At the ML-r2SCAN+rVV10 level, RuPu3Ra6O12 in P4/mmm shows an atomic volume of 18.4 Å³/atom.
At the ML-r2SCAN+U level, alpha-Mn2GeO4 (at T = 300 K) shows a percentage of lattice thermal conductivity from wave-like tunnelling of 13.2.
At the ML-r2SCAN+U level, Mo3OF5 in C2/m (at 300 K) shows a κ_lat (c axis) of 8.5 W/m·K.
At the ML-r²SCAN level, GaCo2Na2P in Cmc21 shows an electronic DOS g(E_F) of 0.330 per eV per atom.
At the ML-r2SCAN+U shifted to the HSE06 gap level, CaCr2Sb2(PO4)4 in P-1 shows an α at 589 nm (direct transitions only) of 0.0 per μm.
According to ML-r2SCAN shifted to the HSE06 gap, ZnBa2P2 in P63/mmc has a c-axis refractive index at 589 nm of 3.56.
According to ML-r2SCAN+rVV10 with HSE06 band edges, trigonal GeO2(10-10) with an YCu5(10-10) overlayer, coincidence cell 2 (remark: this method failed a lab check) has a p-type Schottky barrier height of 4.74 eV.
At the ML-r²SCAN level, Sc4In3Te4As4P in R-3m shows an imaginary relative permittivity (2nk) at 633 nm of 11.0.